Estimated by a model fitted to DFT

beta-Si3N4, selenium replacing nitrogen adjacent to gallium replacing silicon (SeN–GaSi) by ML-predicted HSE06 → binding energy (positive if they attract) (Ga_Si(-1) + Se_N(-1) → Ga_Si–Se_N(-2)) -0.3 eV
o-HfO2 in Pca21, orthorhombic, manganese replacing hafnium adjacent to fluorine replacing oxygen (MnHf–FO) by estimated HSE06 → binding energy (positive if they attract) (F_O(+1) + Mn_Hf(+1) → F_O–Mn_Hf(+2)) -0.01 eV
4H-SiC in P63mc, Te on Si's site next to vanadium (V, which isn't a vacancy) on Si's site by surrogate HSE06 → binding energy (positive if they attract) (Te_Si(+2) + vanadium_Si(-1) → Te_Si–vanadium_Si(+1)) 1.11 eV
rutile SnO2, magnesium replacing tin adjacent to gallium replacing tin (MgSn–GaSn) by estimated HSE06 → binding energy (positive if they attract) (Ga_Sn(-1) + Mg_Sn(-1) → Ga_Sn–Mg_Sn(-2)) 0.09 eV
alpha-Al2O3, interstitial oxygen adjacent to beryllium in an interstitial position (O_{i}–Be_{i}) by ML-estimated HSE06 → binding energy (positive if they attract) (Be_i(+2) + O_i(0) → Be_i–O_i(+2)) 0.43 eV
2H-WSe2, molybdenum replacing tungsten adjacent to boron replacing tungsten (MoW–BW) by ML-estimated HSE06 → binding energy (positive if they attract) (Fermi level at the valence band's top) 0.02 eV
cubic BN, zirconium replacing boron adjacent to phosphorus replacing nitrogen (ZrB–PN) by estimated HSE06 → binding energy (positive if they attract) (P_N(0) + Zr_B(0) → P_N–Zr_B(0)) 0 eV
CuAu-I ordered InGaAs2 in P-4m2, Lu on In's site next to Si on In's site, an ordered alloy by ML-estimated HSE06 → binding energy (positive if they attract) (Lu_In(0) + Si_In(+1) → Lu_In–Si_In(+1)) 0.02 eV